ML-r2SCAN gives Ba7 O38 Si14 W1 (P$\bar{3}$m1) a m$_{h}$* (DOS) of 6.1 m_0.
ML-r2SCAN+rVV10 predicts that S3 Se1 Si1 Zr1 (Pmn2$_{1}$) has a m$_{h}$* (DOS) of 2.12 m_0.
ML-r2SCAN+rVV10 gives C22H12N4 (P4/ncc) a m$_{h}$* (DOS) of 6.4 m_0.
ML-r2SCAN predicts that Li4OBr2 (I4/mmm) has a m$_{h}$* (DOS) of 7.8 m_0.
ML-r2SCAN+rVV10 gives C$_{26}$H$_{20}$V$_{2}$Ga$_{4}$S$_{4}$ (P$\bar{1}$) a m$_{h}$* (DOS) of 12.3 m_0.
ML-r2SCAN predicts that KH2ClF8 (C2/m) has a m$_{h}$* (DOS) of 17.3 m_0.
ML-r2SCAN+rVV10 predicts that F1 Fr6 H5 (C2/m) has a m$_{h}$* (DOS) of 2.16 m_0.
ML-r2SCAN+rVV10 predicts that C$_{13}$H$_{13}$IP$_{4}$O (P2$_{1}$/m) has a m$_{h}$* (DOS) of 6.2 m_0.